Surrogate-model predictions

Compound & System & Method & Association energy (isolated defects minus complex) for Hf$_{O}^{6+}$ + N$_{O}^{-}$ ⇌ (Hf$_{O}$–N$_{O}$)$^{5+}$ [eV] \\
\hline
monoclinic hafnium(IV) oxide & N substituting for O paired with a Hf-on-O antisite (NO–HfO) & estimated HSE06 & 2.61 \\